ML estimates for possibly hypothetical materials (not simulated directly).

We ran ML-r²SCAN+rVV10 on CuAu (101) bonded to NbB (111) (remark: this method failed a lab check) and found that its work of adhesion (limited to the metal's work of cohesion) is 2.8 J m-2.
When tetragonal Ti2Co2Zn (P4/mbm) is calculated with ML-DFT-r2SCAN, the minimum unscreened plasma energy over polarizations is 2.7 eV.
When rhombohedral BaAs3Fe3TiO12 (R3) is calculated with ML-r²SCAN+U, the energy change from FM to the most stable non-FM ordering is -55 meV per magnetic atom.
We ran ML-DFT-r2SCAN on tetragonal CuZn2YS4 (I-42m) and found that its transverse sound velocity is 2.4 km s⁻¹.